Surrogate-model predictions

Calculations on the (Mg_Zr + Cu_Hf) complex in hafnium zirconate (Pc) (ordered alloy structure) with ML-HSE06 hybrid DFT yield an association energy for neutral pair from neutral constituents (positive = bound) of 1.38 eV.
Calculations on the (V_Zn + Cd_Zn) complex in zinc monoxide with ML-estimated HSE06 hybrid DFT yield an association energy for Cd_Zn⁺ + V_Zn⁺ → (Cd_Zn–V_Zn)²⁺ (positive = bound) of 0.28 eV.
With ML-predicted HSE06 hybrid DFT, we obtain for the (Liᵢ + Zn_C) complex in 4H-carborundum an association energy for Zn_C⁺ + Liᵢ⁺ → (Zn_C–Liᵢ)²⁺ (positive = bound) of 0.36 eV.
With ML-estimated HSE06 hybrid DFT, we obtain for the (Li_Hf + B_Hf) complex in hafnium(IV) oxide (Pca2₁) an association energy for B_Hf⁻ + Li_Hf⁻ → (B_Hf–Li_Hf)²⁻ (positive = bound) of 1.1 eV.
Calculations on Ba on Zr's site next to Si on Zr's site in monoclinic ZrO2 (P21/c) with ML-HSE06 hybrid DFT yield an association energy for Fermi level at the host's own trapped hole's level (positive = bound) of 0.96 eV.
Calculations on the (Oᵢ + Beᵢ) complex in elemental silicon with ML-estimated HSE06 hybrid DFT yield an association energy for n-type limit, E_F = E_c (positive = bound) of 0.74 eV.
With ML-predicted HSE06 hybrid DFT, we obtain for the (Hᵢ + Sn_Al) complex in aluminium nitride an association energy for Sn_Al⁺ + Hᵢ⁺ → (Sn_Al–Hᵢ)²⁺ (positive = bound) of -0.52 eV.
With ML-estimated HSE06 hybrid DFT, we obtain for the (S_O + C_O) complex in bixbyite diindium trioxide an association energy for C_O²⁺ + S_O⁰ → (C_O–S_O)²⁺ (positive = bound) of 0.86 eV.
With ML-predicted HSE06 hybrid DFT, we obtain for the (P_Si + Fe_Si) complex in zircon-type hafnium(IV) silicate an association energy for Fe_Si²⁺ + P_Si⁺ → (Fe_Si–P_Si)³⁺ (positive = bound) of -0.69 eV.
With ML-estimated HSE06 hybrid DFT, we obtain for the (Fe_Al + As_O) complex in α-aluminum(III) oxide (R3̄c) an association energy for p-type limit, E_F = E_v (positive = bound) of -0.62 eV.
With ML-HSE06 hybrid DFT, we obtain for Ag on Si's site next to Ti on Si's site in β-Si3N4 (P63/m) an association energy for Ag_Si⁻ + Ti_Si⁰ → (Ag_Si–Ti_Si)⁻ (positive = bound) of 0.46 eV.
With ML-HSE06 hybrid DFT, we obtain for the (Oᵢ + O_Ge) complex in zinc-blende SiGe (ordered alloy structure) an association energy for neutral pair from neutral constituents (positive = bound) of 1.27 eV.
Calculations on the (Hᵢ + P_C) complex in carbon (Fd3̄m) with estimated HSE06 hybrid DFT yield an association energy for P_C⁺ + Hᵢ⁰ → (P_C–Hᵢ)⁺ (positive = bound) of -0.22 eV.
With ML-estimated HSE06 hybrid DFT, we obtain for the (P_Y + Hf_Y) complex in cubic yttrium sesquioxide (Ia3̄) an association energy for E_F = E_v + E_g/2 (positive = bound) of 0.04 eV.
With ML-estimated HSE06 hybrid DFT, we obtain for Hf on Si's site next to S on O's site in α-quartz SiO2 (P3221) an association energy for Hf_Si⁰ + S_O²⁺ → (Hf_Si–S_O)²⁺ (positive = bound) of 1.87 eV.
Calculations on Ge on In's site next to S on O's site in InGaZnO4 (P2/m) (an ordered alloy) with ML-HSE06 hybrid DFT yield an association energy for Ge_In⁺ + S_O⁰ → (Ge_In–S_O)⁺ (positive = bound) of 0.12 eV.